Properties predicted by machine learning for materials that may not exist

Task: estimate the ML-r2SCAN result for AgTcSiO₄ [Imma].
Answer: Young modulus 164 GPa